Estimates from a network trained on simulations for real and hypothetical materials:

[ML-r2SCAN with HSE06's shift] a-Al30.5Ta4.9Si2.3O62.4 (remark: a learned potential made the glass; this method failed a lab check): estimated Tauc gap = 5.24 eV
[ML-r2SCAN+rVV10 with HSE06 band edges] monolayer PbI2 on ZrSiS (remark: this method failed a lab check): electron barrier = 0.59 eV
[ML-r2SCAN+rVV10] CoSi2 (110)/single-layer PbI2: unrelaxed work of separation = 0.24 J/m²
[ML-GW (G0W0@r2SCAN)] K2CsBP2 (C2/c, no. 15): estimated band gap = 3.27 eV
[ML-r2SCAN] (110)-oriented Sn3Tc2Mn surface (Cmmm, no. 65): work function = 4.35 eV
[an ML model of a dielectric-dependent hybrid + SOC] β-Ga2O3/β-Al0.25Ga1.75O3 on β-Al0.75In0.25GaO3(001) (remark: this method failed a lab check): electron barrier from the first layer into the second = 0.19 eV
[ML-r2SCAN] VSb2 on 4H-SiC(000-1): interface energy = 1.60 J/m²
[ML-r2SCAN+rVV10 with HSE06 band edges] film of CdZnTe2 (100) (P-4m2) [zincblende (110)] on Rb3AuO (110) (Pm-3m), lattice match 2: valence offset (film less substrate) = -1.06 eV
[ML-HSE06 + SOC] AlAs0.125P0.875/In0.125Al0.875As on GaAs(001) (remark: this method failed a lab check): electron barrier from the first layer into the second = 0.44 eV
[ML-r2SCAN with HSE06 band edges] Nb3Ga on β-Ga2O3(100) (remark: this method failed a lab check): electron barrier = 0.32 eV
[ML-r2SCAN] FeCo2Pt6 (C2/m), neutral Co vacancy, Co-rich: formation energy = 1.32 eV
[ML-r2SCAN+rVV10] a-Ta23.3Si6.2O70.5 (remark: a learned potential made the glass): Young's modulus = 84 GPa
[ML-r2SCAN+rVV10 with HSE06 band edges] film of BiSe2 (100) (C2/m) on MgSe (100) (Fm-3m), lattice match 2: valence offset (film less substrate) = 0.20 eV
[ML-r2SCAN] In2Mg5 (Pnma, no. 62): estimated band gap = 0.00 eV
[ML-r2SCAN+rVV10] Au (111)/KCl (001) (remark: this method failed a lab check): work of separation = 0.39 J/m²
[ML-r2SCAN] NaTi4Al3C5Sb2 (P63/mmc): estimated band gap = 0.00 eV